Learned estimates of DFT results (not first-principles results).

When a vacancy on the Sc sublattice (V_Sc) in RbSc₃Ti₂N₆ (P-3m1) is calculated with ML-DD-RSH-CAM (remark: further charges may be stable), the (1+/0) charge transition level above the VBM is 0.52 eV.
When the (10-14) facet of LaLiTeS (R-3m) is calculated with ML-r2SCAN+rVV10, the surface energy σ is 0.47 J m-2.
When SrGd₂GaSbO₃ (C2) is calculated with ML-r2SCAN meta-GGA, the K0 is 74 GPa.
We ran ML-r2SCAN+rVV10 on C₁₀H₁₀La₂As₂ (C2/c) and found that its CBM effective mass is 1.76 m_0.
We ran ML-HSE06 hybrid DFT on the (0001) surface of Zn2(AlO3)F (R-3c) (from the bulk band edges) and found that its ionization energy is 9.31 eV.
When an isolated Si solute atom in Sb (elemental antimony) (Cmce) is calculated with ML-r2SCAN+rVV10, the ΔH_sol (elemental solute reference) is 0.67 eV.
When the (100) facet of Ir₁₃Ga₃ (Pm-3m) is calculated with ML-RPBE, the DFT-RPBE adsorption energy E_ads of O is 0.55 eV.
When Tl₂Al(SO₄)F₃ (Pbcn) is calculated with ML-r2SCAN meta-GGA (remark: without LO-TO splitting), the top zone-centre optical mode is 1215 1/cm.
When Cu₃TiNb₃O₁₁ (R-3c) is calculated with ML-r2SCAN meta-GGA, the K0 is 205 GPa.
When the (10-1) facet of Sr₂ZnMoO₆ (P2₁/c) (from the bulk band edges) is calculated with ML-r2SCAN meta-GGA, the ionization energy is 6.54 eV.
We ran ML-r2SCAN with HSE06 band edges on ScNi₂Ga deposited on zinc telluride (001) (remark: this method failed a lab check) and found that its electron barrier height is 0.82 eV.
We ran an ML model of a learned potential on a-GaSrMgOxNy (Ga:Sr:Mg = 66:19:15, O:N = 86:14) and found that its mass per unit volume is 4.14 g/cm³.
When Ba₂Ru₃Mg (R-3m) is calculated with ML-r2SCAN meta-GGA, the K0 is 66 GPa.
We ran ML-HSE06 with spin-orbit coupling where it matters on BaLaCuTe₃ (Pnma) and found that its CBM effective mass is 0.55 m_0.
When SrCa3Bi2Ir2O12 (R3) is calculated with ML-r2SCAN meta-GGA, the plasma energy ħω_p is 0.80 eV.
When the (100) facet of SnO (stannous oxide) (Pbcm) is calculated with ML-RPBE, the DFT-RPBE adsorption energy E_ads of H is 1.33 eV.
We ran ML-r2SCAN+rVV10 on a-Zr₀.₆₉O₀.₃₁ (1.923 g/cm3) (remark: a learned potential made the glass) and found that its energy of formation is -1.66 eV atom⁻¹.
When a vacancy on the Se sublattice (V_Se) in MgCaTeSe (Pmma) (in the growth limit that most favours this defect) is calculated with ML-r2SCAN+rVV10 with HSE06 band edges (remark: further charges may be stable), the formation energy (EF = Eg/2) is 0.97 eV.
We ran ML-r2SCAN meta-GGA on Mg₂RhSi₃ (P6/mmm) and found that its intrinsic resistivity at 300 K is 25.0 μΩ cm.
When Ir(001) on ZnTiO3(10−14) (ilmenite structure) is calculated with ML-r2SCAN+rVV10 with HSE06 band edges, the electron barrier height is 1.84 eV.
When Ti3B2O (Cmmm) is calculated with ML-optB86b-vdW, the estimated energy band gap is 0.00 eV.
When NaCSe₂ (Cmcm) is calculated with ML-r2SCAN meta-GGA, the formation energy per atom is -0.30 eV atom⁻¹.
When rhenium (0001) [P6₃/mmc] on top of Si₂CN₄ (100) [Aea2] is calculated with ML-r2SCAN+rVV10 with HSE06 band edges (remark: this method failed a lab check), the electron barrier height is 3.11 eV.
When a Pt₃Cd/a-ZrO₂ stack is calculated with ML-r2SCAN meta-GGA (remark: a learned potential made the glass), the unrelaxed Wad is 1.31 J m-2.